CoSiTe$_{4}$ (P1) / ML-hybrid DFT (HSE06) / predicted bandgap energy 0.00 eV
AcTh$_{3}$CN$_{3}$ (Pm$\bar{3}$m) / ML-HSEsol / predicted bandgap energy 0.00 eV
PuZn$_{2}$F$_{8}$ (C2/m) / ML-hybrid DFT (HSE06) / predicted bandgap energy 3.80 eV
Bi$_{6}$FeBr$_{10}$ (P4$_{1}$) / ML-hybrid DFT (HSE06) / predicted bandgap energy 2.13 eV